Surrogate-model predictions

cassiterite (tin(IV) oxide), (Oᵢ–Crᵢ) defect complex by estimated HSE06 → binding energy of the complex for Fermi level in the middle of the gap (positive if bound) 1.08 eV
bromellite (beryllium monoxide), (Mo_Be–Ca_Be) defect complex by ML-predicted HSE06 → binding energy of the complex for (Ca_Be-Mo_Be)× formed from Ca_Be× + Mo_Be× (positive if bound) 0.36 eV
4H-carborundum, (F_C–Au_C) defect complex by ML-predicted HSE06 → binding energy of the complex for (Au_C-F_C)′ formed from Au_C′′ + F_C• (positive if bound) 2.38 eV
monoclinic ZrO2 in P21/c, Li on Zr's site next to Se on O's site by surrogate HSE06 → binding energy of the complex for Fermi level at the conduction band minimum (positive if bound) 0.98 eV